Estimates for ideal, clean interfaces

Formula  Functional  Remark  Ideal work of separation [J m-2]
P-3m1 Ni2In3(01-11) on Pnma LaAsTe(101)  surrogate r2SCAN+rVV10  this method failed a lab check: work of separation  1.01
Mo3Si(111) on top of BaZnO2(10-10)  surrogate r2SCAN+rVV10  this method failed a lab check: work of separation  2.49
Pt(111) on top of CuAl2(101)  surrogate r2SCAN+rVV10  -  4.34
R-3m Pt2Te3(0001) on I4/mcm RbN3(112)  surrogate r2SCAN+rVV10  this method failed a lab check: work of separation  0.22
Mg2Si(110) on top of LaTaO4(001)  surrogate r2SCAN+rVV10  -  0.98
Pm-3m NbO(100) on Fm-3m CsF(100)  surrogate r2SCAN+rVV10  this method failed a lab check: work of separation  1.49
YPO4(100) on top of Ba2ZrO4(110)  surrogate r2SCAN+rVV10  -  1.38
PtCoO2(0001) on top of GaF3(0001)  surrogate r2SCAN+rVV10  this method failed a lab check: work of separation  2.43
ThRh3(100) on top of monoclinic Ga2O3(100)  surrogate r2SCAN+rVV10  this method failed a lab check: work of separation  1.45
P63/mmc Ti(0001) on P21/m ZrTe3(001)  surrogate r2SCAN+rVV10  -  2.2
NbAu2(11-20) on top of Lu(10-11)  surrogate r2SCAN+rVV10  -  3.77
β-Co(100) on top of KAgO(101)  surrogate r2SCAN+rVV10  this method failed a lab check: work of separation  1.06
Pd(111) on top of Ta2Si(101) (CuAl2 type)  surrogate r2SCAN+rVV10  this method has passed no lab check, and failed one on pairs that react  4.7
PrMg(100) on top of HfN(100)  surrogate r2SCAN+rVV10  -  1.73
I4/mmm In(110) on I-4 Cu2ZnSnS4(100)  surrogate r2SCAN+rVV10  this method failed a lab check: work of separation  1.18
Sn(110) on top of Sc2S3(001)  surrogate r2SCAN+rVV10  this method failed a lab check: work of separation  0.65
SrCN2(01-12) on top of AgAlS2(101)  surrogate r2SCAN+rVV10  -  0.77
YH2(111) on top of Ti5Si3(0001)  surrogate r2SCAN+rVV10  -  2
I4/m Nb4N5(001) on Fm-3m Ir(111)  surrogate r2SCAN+rVV10  -  3.06
Se(10-10) on top of AlF3(10-11)  surrogate r2SCAN+rVV10  -  0.2
I4/mcm Co2B(101) on Fm-3m Ac(100)  surrogate r2SCAN+rVV10  -  3.37
Ag(111) on top of MgAl2C2(0001)  surrogate r2SCAN+rVV10  this method failed a lab check: work of separation  1.44
Mo3B2(100) on top of ZrSi2(021)  surrogate r2SCAN+rVV10  -  3.95
LaRh(010) on top of NiSb(10-10)  surrogate r2SCAN+rVV10  -  2.08
R3m InSe(0001) on Fm-3m Rb2O(100)  surrogate r2SCAN+rVV10  -  0.31
P63/mmc Zr2InN(10-10) on Pm-3m Ca3SnO(110)  surrogate r2SCAN+rVV10  this method failed a lab check: work of separation  0.89
Ru(0001) on top of Mo2N(001)  surrogate r2SCAN+rVV10  -  4.11
P42/mnm IrO2(110) on P42/mnm MoO2(001)  surrogate r2SCAN+rVV10  -  1.88
Ba(110) on top of N-terminated Ta2N(0001) (ε-Fe2N type)  surrogate r2SCAN+rVV10  this method has passed no lab check, and failed one on pairs that react  2.18
NbC(100) on top of GaSb(100)  surrogate r2SCAN+rVV10  this method failed a lab check: work of separation  1.13
Pt2Te3(0001) on top of Sr3SiO(100)  surrogate r2SCAN+rVV10  this method failed a lab check: work of separation  0.91
Nb3Ge(100) on top of LiPb(01-12)  surrogate r2SCAN+rVV10  -  2.03